These calculated values have been blurred a little, so none is exact

formula, symmetry, case, functional, remark, result
4H-SiC, P63mc, Mg on Si's site next to a vacancy of C, approximate HSE, -, E_bind (positive if bound) for (Mg_Si-V_C)^× formed from Mg_Si′′ + V_C^•• 2.78 eV
polar orthorhombic HfO2, "Pca2_1, #29", nearest-neighbor Mg_Hf–Ta_Hf pair, approximate HSE, the host may rearrange around Mg_Hf(0), E_bind (positive if bound) for neutral pair from neutral constituents 3 eV